monoclinic Sb2Te3 (space group C2/m, No. 12), antisite Sb on the Te sublattice by ML-r2SCAN+rVV10 with HSE06 band edges (remark: further charges may be stable) => (+/0) donor level below the conduction band 0.33 eV